Calculated results with some random noise added

monoclinic HfO2, 1NN complex of the Al-on-Hf substitution with the Al_Hf substitutional defect by approximate HSE06 (remark: the host may rearrange around Al_Hf–Al_Hf(+2); a lower state of Al_Hf–Al_Hf(+2) may be missing) -> transition level above valence band (+2/0) 0.83 eV
α-quartz SiO2, interstitial H atom in the first coordination shell of the P-on-Si substitution by approximate HSE06 (remark: P_Si–H_i(+2) is lower with its parts further apart) -> E(+2/0) − E_VBM 3.64 eV